Crystal  Symmetry  Functional  Result
Na$_2$Te$_2$S$_4$O  C2/c, monoclinic  ML-r2SCAN and PBEsol+U  ε$_∞$ 7.99
Rb$_4$Li$_4$CrMo$_3$O$_{16}$  P$\bar{4}$3m, cubic  ML-DFT (r2SCAN)  r2SCAN high-frequency relative permittivity 2.47
Dy$_3$BeIrSe$_7$  P6$_3$, hexagonal  ML-r2SCAN and HSE06  ε$_∞$ 8.2
Np2PuS6  Immm  ML-DFT (r2SCAN)  r2SCAN high-frequency relative permittivity 11.1
TmAuW2O8  P2/c  ML-DFT (r2SCAN)  ε$_∞$ 5.03
Tl$_3$Mg$_2$NiF$_9$  P$\bar{3}$m1, trigonal  ML-hybrid DFT (HSE06)  ε$_∞$ 3.05
Mg3InN3  P-31m  ML-r2SCANh  ε$_∞$ 5.82
SrZn$_2$MoN$_4$  P6$_5$22, hexagonal  ML-DFT (r2SCAN)  ε$_∞$ 6.50